# Machine-learning estimates for possibly hypothetical materials (not first-principles results)

| formula | functional | remark | effective work function [eV] |
|---|---|---|---|
| amorphous zirconia–Be3Co interface, interfacial oxygen 2 nm⁻² | ML-r2SCAN | a learned potential made the glass; this method failed a lab check | 3.72 |
| amorphous hafnium oxide–Nb3Co interface, interfacial oxygen 7 nm⁻² | ML-r2SCAN | a learned potential made the glass; this method failed a lab check | 4.12 |
| Mg3Ir on amorphous ZrO2 | ML-r2SCAN | a learned potential made the glass; this method failed a lab check | 3.53 |
| amorphous alumina–largely disordered lanthanum interface | ML-r2SCAN | a learned potential made the glass; this method failed a lab check | 3.36 |
| crystalline Zr3NbN4 on amorphous HfO2 with 2 O/nm² between them | ML-r2SCAN | a learned potential made the glass; this method failed a lab check | 3.96 |
| amorphous hafnium oxide–CuTi interface | ML-r2SCAN | a learned potential made the glass; this method failed a lab check | 3.66 |
| IrNb on amorphous ZrO2 | ML-r2SCAN | a learned potential made the glass; this method failed a lab check | 4.11 |
| amorphous zirconia–Sc3Ir interface | ML-r2SCAN | a learned potential made the glass; this method failed a lab check | 3.58 |
| amorphous zirconia–crystalline Ta3Ir interface | ML-r2SCAN | a learned potential made the glass; this method failed a lab check | 3.82 |
| amorphous hafnium silicate–CoHf interface, interfacial oxygen 4.5 nm⁻² | ML-r2SCAN | a learned potential made the glass; this method failed a lab check | 4.09 |
| amorphous hafnium oxide–largely disordered Be3W interface | ML-r2SCAN | a learned potential made the glass; this method failed a lab check | 3.81 |
| amorphous silica–crystalline Zr3MoN4 interface | ML-r2SCAN | a learned potential made the glass; this method failed a lab check | 3.20 |
| amorphous hafnium silicate–Zr3Ti interface, interfacial oxygen 4.5 nm⁻² | ML-r2SCAN | a learned potential made the glass; this method failed a lab check | 3.94 |
| Ti3W on amorphous HfO2 | ML-r2SCAN | a learned potential made the glass; this method failed a lab check | 3.58 |
| amorphous hafnium oxide–crystalline Hf3TaC4 interface | ML-r2SCAN | a learned potential made the glass; this method failed a lab check | 4.08 |
| AlV on amorphous ZrO2 | ML-r2SCAN | a learned potential made the glass; this method failed a lab check | 3.73 |